Surrogate-model predictions

4H-SiC, Pt-on-C substitution and Sn at a site normally held by C side by side by estimated HSE06 → pair binding energy (Pt_C(-2) + Sn_C(0) → Pt_C–Sn_C(-2)) 0.28 eV
zinc-blende GaAs, complex of Be substituting for Ga and Nb substituting for Ga by ML-HSE06 → complex binding energy, Be_Ga(-1) + Nb_Ga(+2) → Be_Ga–Nb_Ga(+1) 0.51 eV
bixbyite In2O3, Fe on In's site next to Hf on In's site by ML-HSE06 → binding energy when E_F lies at the host's own trapped hole's level -0.19 eV
monoclinic ZrO2 in P21/c, In substituting for Zr next to the Cu_Zr substitutional defect by ML-predicted HSE06 → binding energy (attraction positive) for Cu_Zr(0) + In_Zr(-1) → Cu_Zr–In_Zr(-1) 0.61 eV
quartz (SiO2) in P3221, Y_Si-O_i complex by ML-HSE06 → pair binding energy for a Fermi level at the valence band's top 1.85 eV
beta-Ga2O3 in C2/m, Mn interstitial immediately neighbouring an interstitial Fe atom by estimated HSE06 → energy lowering upon pairing, Fe_i(+1) + Mn_i(+1) → Fe_i–Mn_i(+2) -0.11 eV
zinc-blende ZnSe, substitutional N on the Se sublattice next to a Re atom occupying a Zn site by surrogate HSE06 → charge-neutral pair binding energy 2.48 eV
CaF2 in Fm-3m, nearest-neighbor pair of Ga substituting for F and C in place of one F atom by ML-HSE06 → binding energy (positive if they attract) (C_F(+2) + Ga_F(+2) → C_F–Ga_F(+4)) 2.89 eV
2H-AlN, nearest-neighbor pair of a Cl interstitial and substitutional S on the N sublattice by ML-HSE06 → binding energy of the +1 complex 0.13 eV
rock-salt MgO, Sr occupying one Mg site directly beside N substituting for O by ML-estimated HSE06 → binding energy for N_O(+1) + Sr_Mg(+1) → N_O–Sr_Mg(+2) 0.71 eV
bulk 2H-MoS2, chlorine atom at an interstitial site beside indium on the molybdenum site by surrogate HSE06 → E_B (neutral) 1.7 eV
ZB InP, Re on In's site next to Si on In's site by ML-HSE06 → binding energy of the neutral pair 0 eV
diamond, Sn substituting for C paired with interstitial N by ML-estimated HSE06 → fixed-charge binding energy (q = +1) 1.13 eV
2H-WSe2, Na occupying one W site and Ta on the W sublattice side by side by ML-estimated HSE06 → binding energy in the neutral charge state 0.79 eV
HfZrO4 in Pc, P occupying one Hf site and the C-on-O substitution side by side, an ordered alloy by ML-HSE06 → binding energy of the neutral pair 3.43 eV
wurtzite GaN, Ta on Ga's site next to Zr on Ga's site by surrogate HSE06 → binding energy associated with Ta_Ga(+2) + Zr_Ga(+1) → Ta_Ga–Zr_Ga(+3) -0.78 eV